ML estimates for real and hypothetical materials:

crystal & theory & remark & separation work [J/m²] \\
\hline
film of InGaSb2(100) [zincblende (110)] on cubic La2O3(110) & ML-r²SCAN+rVV10 & this method failed a lab check & 0.61 \\
film of hexagonal YSi2(11-20) on AlSb(110) & ML-r²SCAN+rVV10 & this method failed a lab check & 0.80 \\